| Crystal | Space group | System | Theory | Result |
|---|---|---|---|---|
| KSrCa3Au4F18 | P42nm, no. 102 | - | ML-r²SCAN shifted to the HSE06 gap | RI at 589 nm (along c) 1.7 |
| gallium tantalum telluride (Ga2TaTe4) | P-3m1, no. 164 | - | ML-r²SCAN+rVV10 | reflectance at 633 nm 32 % |
| silver scandium indium selenide (Ag2ScInSe4) | I-4, no. 82 | calculated at 300 K | ML-r²SCAN+rVV10 | lattice contribution to the thermal diffusivity 0.31 mm²/s |
| intermetallic TaPd2Zn | P4/mmm, no. 123 | - | ML-r2SCAN | ρ0λ product 11 ×10⁻¹⁶ Ω m² |
| intermetallic MnPd4CuGa2 | P4/mmm, no. 123 | - | ML-r2SCAN | bulk modulus 162 GPa |
| intermetallic Cu2PtZn5 | Fmmm, no. 69 | - | ML-r2SCAN | estimated band gap with SOC 0.0 eV |
| NH4PbCl3 | Pnma, no. 62 | - | ML-r²SCAN+rVV10 | highest longitudinal-optic mode frequency at the Brillouin zone centre 3332 cm⁻¹ |
| Zr2TaCu3Sn2S10 | P21 | - | ML-r2SCAN | peak electromechanical coupling k² of the shear thickness mode 1 % |
| intermetallic CeIr2Ga | I41/amd, no. 141 | - | ML-r2SCAN | average volume per atom 19 Å3/atom |
| yttrium silver oxide (YAgO) | P4/nmm, no. 129 | - | ML-r2SCAN | ε2^inter(1.25 eV) 13 |
| silver tin bismuth telluride (Ag2SnBi10Te17) | R-3m, no. 166 | - | ML-r²SCAN+rVV10 | vibrational free energy at 200 K -33 meV per atom |
| intermetallic Ca5Ga6Au3 | Cmcm, no. 63 | - | ML-r2SCAN | mean imaginary dielectric constant ε₂ due to interband transitions at wavelengths of 800 to 2500 nm 32 |
| magnesium scandium molybdenum oxide (Mg2ScMoO6) | P21/c, no. 14 | - | ML-r²SCAN+U | vibrational free energy at 200 K 61 meV per atom |
| Ge0.9375Sn0.0625/Sn0.5Si0.5 heterostructure grown on Si(110) | - | - | ML-HSE06 with spin–orbit coupling | estimated energy gap of Si0.5Sn0.5 0.28 eV |
| lithium (110) in contact with tin monoxide (001) | - | - | ML-r²SCAN+rVV10 | metal–substrate distance 2.7 Å |
| manganese titanium sulfide (MnTi4S8) | C2/m, no. 12 | - | ML-r2SCAN | elastic stiffness C12 25 GPa |